Values estimated by a neural network for real and hypothetical materials (not calculations)

We ran ML-r²SCAN on monoclinic Nb3FeO9 (P21/m) and found that its formation energy is -2.63 eV atom⁻¹.

We ran ML-r²SCAN on a learned potential's paths on vacancy-mediated B self-diffusion in orthorhombic NiYB2 (Pnma) (path: the easiest) and found that its migration barrier is 2.12 eV.

We ran ML-r²SCAN+rVV10 with HSE06 band edges on a cubic OsSi(100)/cubic Ge(100) junction and found that its valence band step from the substrate to the film is -0.19 eV.

We ran ML-r²SCAN+rVV10 with HSE06 band edges on a triclinic CaGe2O5(100)/tetragonal AgGaS2(110) junction and found that its valence band step from the substrate to the film is -2.56 eV.

We ran ML-r²SCAN+rVV10 on tetragonal Bi3SnMgNaBa (P4mm) and found that its shear elastic modulus is 13.5 GPa.

When monoclinic GdKSiSe4 (P21) is calculated with ML-r²SCAN+rVV10, the Tr(κL)/3 of the isotopically pure material at 300 K (BTE, r2SCAN functional) is 0.72 W/(m K).

When a-ZrLaYBiOx (Zr:La:Y:Bi = 49:24:14:13) is calculated with ML-r²SCAN+rVV10 (remark: a learned potential made the glass), the dens. is 6.11 g/cm^3.

We ran ML-r²SCAN+rVV10 on tetragonal Mo2N(001) grown on tetragonal MgGeAs2(001) (remark: this method failed a lab check) and found that its work of separation is 2.28 J/m^2.

When cubic InTi3 (Pm-3n) is calculated with ML-r²SCAN, the formation energy is -0.19 eV atom⁻¹.

We ran ML-HSE06+SOC on GaAs0.4375Sb0.5625/GaP on GaAs(001) (remark: this method failed a lab check) and found that its conduction band step from the first layer to the second layer is -0.15 eV.

When Sr7Zn4O12 (Pmma) is calculated with ML-r²SCAN+U and HSE06, the static dielectric constant is 14.0.

When tetragonal In4Pt2Y (310) (P42/mnm) is calculated with ML-r²SCAN, the surface energy is 1.01 J/m^2.

We ran ML-r²SCAN on orthorhombic Ga2Sc2ZrB3C2 (Pca21) and found that its intrinsic resistivity at 300 K is 21.4 micro-ohm cm.

When NSe (Fm-3m) is calculated with ML-r²SCAN, the estimated band gap Eg is 0.00 eV.

When triclinic BSbPt9Au (P1) is calculated with ML-r²SCAN, the free-carrier plasma frequency is 3.39 eV.

When monoclinic CoHo2Ge2 (10-1) (C2/m) is calculated with ML-PBEsol, the surface energy is 1.34 J/m^2.